Predictions of a model fitted to DFT for real and hypothetical materials (not calculations).

According to ML-r2SCAN+rVV10, a film of niobium(110) on dinickel silicide (100) (remark: this method failed a lab check) has a work of separation of 4.3 J/m^2.
According to ML-r2SCAN+rVV10, a film of hafnium(0001) on rutile-type germanium dioxide (101) (remark: this method failed a lab check) has a work of separation of 5.0 J/m^2.
According to ML-r2SCAN+rVV10, a film of cadmium(0001) on yttrium disilicate (110) (remark: this method failed a lab check) has a work of separation of 0.6 J/m^2.
According to ML-r2SCAN+rVV10, a film of titanium nitride (001) on C-terminated molybdenum monocarbide (0001) (remark: this method failed a lab check) has a work of separation of 4.3 J/m^2.
At the ML-r2SCAN+rVV10 level, Ru(0001) on TeO2(101) (paratellurite structure) (remark: this method failed a lab check) shows a work of separation of 1.5 J/m^2.
At the ML-r2SCAN+rVV10 level, a film of magnesium(0001) on molybdenum dioxide (010) (remark: this method failed a lab check) shows a work of separation of 2.2 J/m^2.
At the ML-r2SCAN+rVV10 level, a film of sodium(110) on lithium tantalate (112̄0) (remark: this method failed a lab check) shows a work of separation of 0.8 J/m^2.
At the ML-r2SCAN+rVV10 level, a film of titanium(0001) on titanium carbide (110) (remark: this method failed a lab check) shows a work of separation of 5.9 J/m^2.